Estimated by a model fitted to DFT

Q: What does estimated hybrid DFT (HSE06) give for vanadium at an interstitial site next to Li at an interstitial site in zirconium orthosilicate in I4_1/amd (remark: shallow levels aren't counted)?
A: The ε(+3/+2) − Ev is 3.2 eV.

Task: estimate the ML-estimated HSE06 result for substitutional As on the La site immediately neighbouring Nb at a site normally held by La in hexagonal La2O3 (remark: shallow levels aren't counted).
Answer: transition level above valence band (-2/-4) 4.45 eV

Q: What does ML-HSE06 give for a F_As substitution next to a Li interstitial in zinc-blende GaAs in F-43m (remark: shallow levels aren't counted)?
A: The E(+3/+1) − E_VBM is 0.29 eV.

Q: What does ML-predicted HSE06 give for the 1NN complex of B on the Si sublattice with As on the Si sublattice in α-quartz SiO2 (remark: shallow levels aren't counted)?
A: The ε(0/-2) above the valence band maximum is 5.4 eV.

Q: What does surrogate HSE06 give for the Na_Hf-Cu_i complex in monoclinic HfO2 (remark: shallow levels aren't counted)?
A: The -2/-4 level relative to the VBM is 5.53 eV.

Q: What does ML-HSE06 give for the La_B-H_i complex in zinc-blende BAs (remark: shallow levels aren't counted)?
A: The ε(+1/-1) referenced to the valence band edge is 1 eV.

Q: What does surrogate HSE06 give for a Cl interstitial next to a Fe interstitial in diamond (C) (remark: shallow levels aren't counted)?
A: The +1/0 thermodynamic level (from VBM) is 3.43 eV.

Q: What does ML-HSE06 give for the As_Al-Mo_Al pair in alpha-Al2O3 in R-3c (remark: shallow levels aren't counted)?
A: The thermodynamic charge transition level (0/-1) from the valence band is 5.72 eV.

Task: estimate the surrogate HSE06 result for the 1NN complex of substitutional In on the B site with Zn substituting for B in h-BN in P63/mmc (remark: shallow levels aren't counted).
Answer: ε(+1/0) − E_V 0.7 eV

Q: What does surrogate HSE06 give for the Sn-on-C substitution directly beside N on the C sublattice in 4H-SiC (remark: shallow levels aren't counted)?
A: The thermodynamic charge transition level (+2/+1) from the valence band is 0.26 eV.

Q: What does ML-predicted HSE06 give for Ta substituting for W paired with the Zr_W substitutional defect at nearest-neighbour distance in bulk 2H-WSe2 (remark: shallow levels aren't counted)?
A: The transition level above valence band (0/-1) is 0.19 eV.

Task: estimate the ML-estimated HSE06 result for the Fe_Al-Li_Al complex in wurtzite AlN in P63mc (remark: shallow levels aren't counted).
Answer: transition level above valence band (-2/-3) 4.64 eV